# Output of a DFT surrogate for real and hypothetical materials (not calculations)

CeY₂Al₉ in R3m
functional: ML-r2SCAN
lowest plasma frequency: 2.6 eV

Ba₃Pd₇Ga₂ in R-3m
functional: ML-r2SCAN
states at Fermi level: 0.36 per eV per atom

SrSc₂Te₄ in Pnma, N_{Te} defect, growth conditions giving the lowest defect formation energy
functional: ML-r2SCAN with HSE06 band edges
remark: further charges may be stable
formation energy with Fermi level at valence band top (charge 0): 1.9 eV

Fr2KNiF6 in I4/mmm
functional: ML-r2SCAN+U
distance to the next valence band of its spin: 0.73 eV